In place of calculations or measurements, all entries below give a machine-learned model's estimate of what the named method would yield. Some random noise has been added.

The entry for an extra N atom between lattice sites with interstitial Au as its nearest neighbour in rutile TiO2 records the estimated HSE06 pair binding energy (energy of the isolated neutral defects minus that of the neutral pair) as 0.8 eV.
Question: For interstitial Mo as a nearest neighbour of interstitial Al in BAs (F-43m) (remark: all defects neutral), what is the pair binding energy in estimated HSE06? Answer: 1.2 eV.
Our estimated HSE06 estimate of the defect-pair binding energy (all species neutral, positive for attraction) for the nearest-neighbour pair of Ru at a site normally held by Mo and the Si_Se substitutional defect in monolayer MoSe2 is 1.51 eV.
For the first-neighbour pair formed by the S_i defect and the Pd_i defect in zinc-blende ZnTe, the estimated HSE06 neutral-pair binding energy is 1.50 eV.
For Ru on the Al sublattice and Cd at a site normally held by Al in adjacent positions in the Al2O3 (R-3c) lattice, estimated HSE06 gives the neutral-pair binding energy as 1.5 eV.
Next is Sc at a site normally held by Al and an empty Al lattice site side by side in rhombohedral LaAlO3, where estimated HSE06 puts the pair binding energy (neutral charge states, negative if unbound) at about 0.3 eV.
The estimated HSE06 data give the pair binding strength (energy by which the neutral pair lies below its separate neutral constituents) for an extra Sc atom between lattice sites next to an interstitial N atom in hexagonal La2O3 as 3.9 eV.
The value we adopt for the estimated HSE06 pair binding strength (energy by which the neutral pair lies below its separate neutral constituents) of SiO2 in which a vacancy left by a missing O atom has captured the vanadium interstitial is about 3.1 eV.
[estimated HSE06] The neutral binding energy (referenced to the two isolated neutral defects, positive if pairing is favoured) for Ru at an interstitial site with interstitial Cl as its nearest neighbour in AlN (P63mc) is about 2.7 eV.
Using estimated HSE06, we find that the defect-pair binding energy for the Sb-on-O substitution directly beside one As atom in place of a host O atom in La2O3 (remark: all defects neutral) is 0.7 eV.
The short answer is that the estimated HSE06 pair binding energy (neutral charge states, negative if unbound) for the 1NN complex of Br substituting for As with C on the B sublattice in zinc-blende BAs is 1.21 eV.
